formula; theory; n-type SBH [eV]
Pt3Sn(111) on MgGa2O4(001) (spinel structure); ML-r²SCAN+rVV10 with HSE06 band edges; 2.04